ML-r2SCAN gives amorphous Sr75Bi17Ta8 oxide (remark: a learned potential made the glass) a low-frequency dielectric constant of 15.1. ML-r2SCAN predicts that amorphous Bi72Ga28 oxide (remark: a learned potential made the glass) has a low-frequency dielectric constant of 22.1. ML-r2SCAN gives amorphous Y51Cu24Co25 oxide (remark: a learned potential made the glass) a low-frequency dielectric constant of 17.3. ML-r2SCAN gives Ga2O3-Al2O3-MgO glass (molar ratio 63.7:13.3:23) (remark: a learned potential made the glass) a low-frequency dielectric constant of 10.6.